Q: What does ML-r²SCAN give for C8Fe47P9W36 glass (remark: a learned potential made the glass; the modulus is about 15% above a fully relaxed glass's)?
A: The Young's modulus is 178 GPa.

Task: estimate the ML-r²SCAN result for CaMgAu2 [R-3m, rhombohedral].
Answer: shear modulus G 24.5 GPa

Task: estimate the ML-r2SCAN+rVV10 result for LaNb4S8 [C2/m, monoclinic].
Answer: ωp 1.74 eV

Task: estimate the ML-r²SCAN result for TiAs2 [C2/m].
Answer: ΔEf -0.65 eV atom⁻¹